Surrogate-model predictions

When ZrTe3 (001) [P21/m] covered by RuAl (100) [Pm-3m] is calculated with estimated r2SCAN+rVV10, the work of separation per unit area is 2.98 J m-2.